Surrogate-model predictions

When a selenium dopant on an oxygen site neighboring a tellurium dopant on an oxygen site in orthorhombic hafnium dioxide (HfO2) (#29) is calculated with ML-estimated HSE06 (remark: shallow levels aren't counted), the (6+/4+) defect level above the top of the valence band is 0.84 eV.
We ran ML-estimated HSE06 on a tin dopant on a carbon site neighboring a silicon vacancy defect in 4H-silicon carbide and found that its association energy (> 0 is attractive) for Sn(C)^× + Vac(Si)′′ ⇌ (Sn(C)–Vac(Si))′′ is 4.16 eV.
We ran estimated HSE06 on a selenium dopant on an oxygen site neighboring a silicon dopant on a zirconium site in m-zirconium oxide and found that its association energy (> 0 is attractive) for neutral defects is 1.48 eV.
We ran estimated HSE06 on a beryllium dopant on an aluminum site neighboring a calcium dopant on an aluminum site in α-aluminium oxide (remark: shallow levels aren't counted) and found that its (-/2-) defect level above the top of the valence band is 2.12 eV.
When a gallium dopant on an oxygen site neighboring a tin dopant on a silicon site in alpha-quartz silicon dioxide (#154) is calculated with ML-estimated HSE06, the association energy (> 0 is attractive) for Ga(O)′ + Sn(Si)′ ⇌ (Ga(O)–Sn(Si))′′ is -0.3 eV.
When a chlorine dopant on an oxygen site neighboring a potassium dopant on a zinc site in wurtzite zinc(II) oxide is calculated with ML-predicted HSE06, the association energy (> 0 is attractive) for Cl(O)^• + K(Zn)′ ⇌ (Cl(O)–K(Zn))^× is 0.67 eV.
We ran estimated HSE06 on Be on Ga's site next to Ga on N's site in wurtzite GaN (P63mc) (remark: shallow levels aren't counted) and found that its (4+/3+) defect level above the top of the valence band is 0.02 eV.
When a nickel interstitial defect neighboring a vanadium interstitial defect in diamond cubic silicon is calculated with ML-HSE06, the association energy (> 0 is attractive) for Fermi energy at the valence band edge is 0.19 eV.
When diffusion of titanium-site silver via titanium vacancies in rutile titania (6- charge state) is calculated with ML-estimated r2SCAN, the migration barrier is 1.78 eV.
When a titanium dopant on a hafnium site neighboring a manganese interstitial defect in monoclinic HZO (HfZrO4) (#7) (atomically ordered alloy) is calculated with ML-predicted HSE06 (remark: shallow levels aren't counted), the (2+/+) defect level above the top of the valence band is 2.74 eV.
When a beryllium dopant on a gallium site neighboring a tellurium dopant on an oxygen site in beta-gallia (#12) is calculated with surrogate HSE06, the association energy (> 0 is attractive) for Be(Ga)′ + Te(O)^× ⇌ (Be(Ga)–Te(O))′ is 0.76 eV.